Machine-learning estimates, not calculations

[ML-estimated r²SCAN+rVV10] film of Y₃TaO₇ (100) on Ag₂O₃ (010): work of separation = 1.78 J/m²
[ML-estimated r²SCAN+rVV10] film of MoN (101̄0) on Na (100): work of separation = 1.1 J/m²
[ML-estimated r²SCAN+rVV10] film of Ti₈Se₃ (201̄) on OsSb₂ (010) (remark: this method failed a lab check: work of separation): work of separation = 3.49 J/m²
[ML-estimated r²SCAN+rVV10] P-3m1 Er2O2Se(01-11) on I41/a CaMoO4(001): work of separation = 0.73 J/m²
[ML-estimated r²SCAN+rVV10] film of hexagonal Co (101̄0) on Ag₂ZnSiS₄ (010) (remark: this method failed a lab check: work of separation): work of separation = 1.57 J/m²
[ML-estimated r²SCAN+rVV10] film of Dy (101̄0) on IrGe (101): work of separation = 3.64 J/m²
[ML-estimated r²SCAN+rVV10] Pnma Co2Si(101) on Pnma PtGe(101): work of separation = 4.07 J/m²
[ML-estimated r²SCAN+rVV10] film of Rb₂HgO₂ (001) on La₂O₂Se (011̄1): work of separation = 0.3 J/m²
[ML-estimated r²SCAN+rVV10] R32 Ni3S2(10-11) on Pm-3m Sc3InN(100): work of separation = 2.45 J/m²
[ML-estimated r²SCAN+rVV10] film of TaB₂ (0001) on Rb₂SnCl₆ (111) (remark: this method failed a lab check: work of separation): work of separation = 1.59 J/m²
[ML-estimated r²SCAN+rVV10] film of Mo (110) on PbWO₄ (101) (remark: this method failed a lab check: a work of adhesion's change between two substrates): work of separation = 0.85 J/m²
[ML-estimated r²SCAN+rVV10] film of Ir (100) on LaOF (001) (remark: this method failed a lab check: work of separation): work of separation = 1.05 J/m²
[ML-estimated r²SCAN+rVV10] film of Ca (001) on TaC (110) (remark: this method has passed no lab check, and failed one on pairs that react): work of separation = 3.08 J/m²
[ML-estimated r²SCAN+rVV10] film of InSe (0001) [P6₃/mmc] on TbN (100): work of separation = 0.45 J/m²
[ML-estimated r²SCAN+rVV10] Fm-3m Pt(111) on P63/mmc Zr2InN(0001): work of separation = 5.97 J/m²
[ML-estimated r²SCAN+rVV10] Pnma PdSi(011) on Pmn21 Ag3PSe4(110) (remark: this method failed a lab check: work of separation): work of separation = 1.14 J/m²
[ML-estimated r²SCAN+rVV10] Zr(0001) on MgB-ended MgB2(10−14) (aluminium diboride structure) (remark: this method has passed no lab check, and failed one on pairs that react): work of separation = 3.7 J/m²
[ML-estimated r²SCAN+rVV10] film of RuO₂ (100) on Ni₂Si (001): work of separation = 2.82 J/m²
[ML-estimated r²SCAN+rVV10] I4/mmm Ba2HfS4(001) on Pm-3m Na3OCl(100): work of separation = 0.67 J/m²
[ML-estimated r²SCAN+rVV10] film of Co₂MnSi (211) on ScRh₃ (100): work of separation = 4.3 J/m²
[ML-estimated r²SCAN+rVV10] film of Ta₂B (101) on VIr₃ (100): work of separation = 5.55 J/m²
[ML-estimated r²SCAN+rVV10] Fm-3m Rh(111) on Fm-3m KH(100) (remark: this method failed a lab check: work of separation): work of separation = 1.35 J/m²
[ML-estimated r²SCAN+rVV10] film of HgI₂ (001) on SnO₂ (100): work of separation = 0.24 J/m²
[ML-estimated r²SCAN+rVV10] film of KNdS₂ (101̄4) on BeO (101̄0): work of separation = 0.78 J/m²
[ML-estimated r²SCAN+rVV10] film of CrO₂ (100) on NbC (100): work of separation = 1.94 J/m²
[ML-estimated r²SCAN+rVV10] film of Er (101̄1) on RbHoSe₂ (101̄1) (remark: this method failed a lab check: work of separation): work of separation = 1.27 J/m²
[ML-estimated r²SCAN+rVV10] film of CuInSe₂ (101) on Ba₂ZnBi₂ (011): work of separation = 1.02 J/m²
[ML-estimated r²SCAN+rVV10] film of TiAl₃ (112) on Ta₃AlC₂ (0001): work of separation = 4.23 J/m²
[ML-estimated r²SCAN+rVV10] film of IrGe (101) on Nb₂B₃ (010): work of separation = 4.26 J/m²
[ML-estimated r²SCAN+rVV10] Fm-3m Co(111) on I-42d AgAlTe2(101) (remark: this method failed a lab check: work of separation): work of separation = 1.65 J/m²
[ML-estimated r²SCAN+rVV10] film of ZrH₂ (101) on HgIn (011̄2): work of separation = 1.55 J/m²
[ML-estimated r²SCAN+rVV10] film of NaHoS₂ (101̄4) on AlGaAs₂ (100) [zincblende (110)]: work of separation = 0.67 J/m²